# Approximate values from a learned model for known or invented materials (not calculations)

Ga4ScBi5 [I4/m, tetragonal] by ML-r²SCAN+rVV10 → Drude plasma frequency 5.53 eV